Formula  Space group  System  Functional  Remark  Result
Ru3Ir on amorphous SiO2  -  -  ML-r²SCAN  a learned potential made the glass  work of separation with slabs frozen at the interface geometry 0.8 J m⁻²
GaPd2Al3  P6/mmm  -  ML-r²SCAN  -  bulk modulus B 125 GPa
BeGeO3  P63cm  -  ML-r2SCAN, without spin-orbit coupling, over all directions  -  CBM effective mass 0.4 m_0
NaBa3NbS6  R-3c  Nd on Ba's site  ML-r2SCAN+rVV10 with HSE06 band edges  further charges may be stable; 4f levels left out  acceptor ionization energy (0/-) 1.9 eV
MgIn4Te7  C2  -  ML-HSEsol  -  predicted band gap E_g 1.5 eV
melt-quenched amorphous Se0.66Sb0.25Ge0.09  -  -  ML-r2SCAN with HSE06's shift  a learned potential made the glass; this method failed a lab check  predicted Tauc gap 1.5 eV
Na2PaNbO6  R-3  -  ML-r²SCAN  -  valence-band hole effective mass 2.2 m_0
β-Al0.25In0.25Ga1.5O3/β-AlGaO3 heterojunction (substrate: β-Al0.5In0.5GaO3(010))  -  -  an ML model of a dielectric-dependent hybrid with spin–orbit coupling  this method failed a lab check  valence band offset E_v(β-Al0.25In0.25Ga1.5O3) − E_v(β-AlGaO3) 0.0 eV
Fe2Ga3Si3  P21/c  Ga and Si on each other's sites, charge: 0  ML-r²SCAN  -  total energy change on exchanging the positions of two nearby atoms 0.1 eV
melt-quenched amorphous Nb0.62Ti0.38O2.31  -  -  ML-r2SCAN+rVV10  a learned potential made the glass  density ρ 4.2 g/cc
Cu3GeS4  Pmn21  -  ML-r2SCAN+rVV10  -  plasma frequency 2.4 eV
Mo2C on ZnTe(110)  -  -  ML-r²SCAN  -  areal energy density of the interface 1.8 J m⁻²
Zn3W2O9  R-3c  O(i) center  ML-HSE06  further charges may be stable  donor level (+/0) above E_v 1.1 eV
crystalline BeCr on amorphous Al2O3 with 4.5 O/nm² between them  -  -  ML-r²SCAN  a learned potential made the glass  work of separation with slabs frozen at the interface geometry 2.0 J m⁻²
InSc3O6  C2  -  ML-r2SCANh  -  static ε_r 14
Mg3Ca3Cr2N8  P1  -  ML-r²SCAN  -  CBM effective mass 3 m_0
Cs2GaF5·H2O  Cmcm  -  ML-r²SCAN  -  ε_inf 2.1
Zn4Sn7RuO20  Cmcm  -  ML-r2SCAN+U  -  CBM effective mass 1.5 m_0
GeSb4S7  P21/m  -  ML-r²SCAN  without LO-TO splitting  top zone-centre optical mode 342 cm-1
amorphous SiO2/HfO2 with a mixed-oxide dipole layer (50% Nd, 50% Th)  -  -  ML-r²SCAN  a learned potential made the glass; this method failed a lab check; the HfO2 is largely crystalline  shift in threshold voltage -0.47 V
LaCo3Ru3P4  P31m  -  ML-r²SCAN  -  plasma frequency 2.4 eV
TiPoO4  C2/c  H(i) center  ML-DD-RSH-CAM  further charges may be stable  acceptor ionization energy (0/-) 3.6 eV
melt-quenched amorphous S0.41Se0.33Cu0.26  -  -  ML-r²SCAN  a learned potential made the glass  static relative permittivity 12
Cu  Fm-3m  dilute Sc solute  ML-r²SCAN  -  ΔH_sol (elemental solute reference) 0.0 eV
MgAl3SnP5  Pc  -  ML-DD-r2SCANH with spin-orbit coupling  -  predicted band gap E_g 2.5 eV
SrCe2Mo2O5  P1  -  ML-r2SCAN+rVV10  -  bulk modulus B 141 GPa
V (110) in contact with HfSiO4 (101)  -  -  ML-r2SCAN+rVV10 with HSE06 band edges  -  electron injection barrier 2.6 eV
amorphous Sn87Sr13 oxide  -  -  ML-r2SCAN+rVV10  a learned potential made the glass  Young's modulus (Y) 112 GPa
BiScSe3  R3m  Ni(Bi) center  ML-r2SCAN+rVV10 with HSE06 band edges  further charges may be stable  acceptor ionization energy (0/-) 0.1 eV
MgFeWO4  Imma  -  ML-r2SCAN+U  -  predicted band gap E_g 1.7 eV
Li2Ga2Ni5O4  Pnma  Vac(Ga)× center, Ga-rich limit  ML-r²SCAN  -  defect formation energy 2.4 eV
amorphous Zn74Sn15Ge11 oxide  -  -  ML-r2SCAN+rVV10  a learned potential made the glass  formation energy relative to the pure elements -1.6 eV atom⁻¹